Estimates from a network trained on simulations for real and hypothetical materials

Within ML-r2SCAN, bismuth orthoarsenate (BiAsO4) (P3121) is found to have an ε(0) of 24. Within ML-r²SCAN+rVV10 with HSE06 band edges, ZnF2(100) grown on Bi2O3(11-1) is found to have a VBO (film relative to the substrate) of -3.2 eV.